Ta3V on amorphous SiO2 was studied in ML-r2SCAN (remark: a learned potential made the glass), where its unrelaxed work of separation equals 2.53 J/m².
Within ML-r²SCAN+rVV10, a (010) slab of SrZnAl2S5 (P21/c, No. 14) is found to have a surface energy of 0.63 J/m².
Na2PrTaS2O11 (P1, No. 1) was studied in ML-HSE06, where its electronic permittivity equals 2.82.
P63/mmc Lu(0001) on P3221 CaIr2P2(0001) was studied in ML-r²SCAN+rVV10 with HSE06 band edges (remark: this method failed a lab check), where its electron barrier equals 0.42 eV.
ScSbS3 (R3m) was studied in ML-r2SCAN, where its shear modulus equals 19.8 GPa.
Within ML-r²SCAN+rVV10, a cubic Pd3Sn(100)/tetragonal PbTiO3(100) junction (remark: this method failed a lab check) is found to have a work of separation of 1.52 J/m².
In42.9Y2.7O26.1N28.3 glass was studied in ML-r²SCAN+rVV10 (remark: a learned potential made the glass), where its Young's modulus equals 101 GPa.
amorphous Hf37Sr30Al23Ba10 oxide was studied in ML-r²SCAN+rVV10 (remark: a learned potential made the glass), where its formation energy equals -3.46 eV/atom.
Within ML-r²SCAN+rVV10 with HSE06 band edges, Cl_S in ordered Mg0.2Cd0.8S (I-4, No. 82) (in the growth that favours it most) (remark: further charges may be stable) is found to have a formation energy with Fermi level in mid gap of -0.13 eV.
Within ML-DD-RSH-CAM, N on O's site in CaC2O4 (Pmna) (remark: further charges may be stable) is found to have a transition level above valence band (0/-1) of 5.30 eV.
Within ML-r²SCAN+rVV10, Mn2OI (C2/c, No. 15) is found to have a predicted band gap of 1.13 eV.
Te-Ga-Sn glass (41 at.% Ga and 6 at.% Sn, balance Te) was studied in ML-r²SCAN+rVV10 (remark: a learned potential made the glass), where its Young's modulus equals 33.8 GPa.
Mn2Ga3CrO8 (R-3m) was studied in ML-r²SCAN+U, where its hole mass equals 4.4 m_e.
Within ML-r²SCAN+rVV10, Os(0001)/Sc-terminated ScB2(11−21) (remark: this method failed a lab check) is found to have a work of separation of 3.17 J/m².
Within ML-r²SCAN with HSE06's shift, amorphous Hf62Ti18Nb13Ta7 oxide (remark: a learned potential made the glass; this method failed a lab check) is found to have a predicted Tauc gap of 4.28 eV.
C12H9TmBi2O8 (Cc, No. 9) was studied in ML-r²SCAN+rVV10, where its hole mass equals 4.9 m_e.
CuSr on amorphous ZrO2 was studied in ML-r2SCAN (remark: a learned potential made the glass; this method failed a lab check), where its effective work function equals 3.56 eV.
Sr2CaRh (Cmcm, No. 63) was studied in ML-r2SCAN, where its predicted band gap equals 0.00 eV.
Within ML-r2SCAN, the (010) surface of BaLaInO4 (Pca21) (from the bulk band edges) is found to have an ionization potential of 4.55 eV.
Within ML-r2SCAN, a (20-21) slab of HfPdSn (P-62m, No. 189) is found to have a surface energy of 1.34 J/m².
Zr2Sc3CuRh2 (P31, No. 144) was studied in ML-PBEsol + spin-orbit coupling, where its resistivity at 300 K equals 139 μΩ cm.
Ga18Pt16RhO40 (P3, No. 143) was studied in ML-r2SCAN, where its shear modulus equals 77 GPa.
CaPb2MoO6 (P21/c, No. 14) was studied in ML-r²SCAN+U (remark: without LO-TO splitting), where its highest zone-center phonon frequency equals 784 cm⁻¹.
Within ML-r²SCAN+rVV10, TiAl(101) on B2O3(01−11) (trigonal boria structure) (remark: this method failed a lab check) is found to have a work of separation of 0.57 J/m².
Sr3MoTe5 (P-1, No. 2) was studied in ML-r²SCAN+rVV10, where its bulk modulus equals 32.0 GPa.
Within ML-r2SCAN, Ag2GaAlTe4 (I-4) (at 300 K) is found to have an isotopically pure lattice thermal conductivity of 1.69 W/(m K).
A (001) slab of CrMoO4 (C2/m, No. 12) was studied in ML-r²SCAN+U+rVV10, where its ionization potential equals 6.07 eV.
Y3GaO6 (Cmc21, No. 36) was studied in ML-r2SCAN, where its mean lattice thermal conductivity with one isotope of each element at 300 K by the Boltzmann equation in r2SCAN equals 5.7 W/(m K).
Within ML-r2SCAN, silicon aluminum magnesium oxide glass (Si0.61Al0.33Mg0.06O1.775) (remark: a learned potential made the glass) is found to have a formation energy of -2.97 eV/atom.
Ho on Ca's site in SrCa3Si2 (Pmc21) (in the growth that favours it most) was studied in ML-r²SCAN with HSE06 band edges (remark: further charges may be stable), where its formation energy with Fermi level in mid gap equals -0.02 eV.
Within ML-r2SCAN, SrNd3GdSi3O13 (C2221) (at 300 K) is found to have an isotopically pure lattice thermal conductivity of 2.13 W/(m K).
Pb(001)/VSi-terminated V3Si(001) was studied in ML-r²SCAN+rVV10 (remark: this method failed a lab check), where its work of separation equals 1.95 J/m².